Pd8ZnAs2 [Cm] by ML-DFT-r2SCAN → predicted band gap 0.0 eV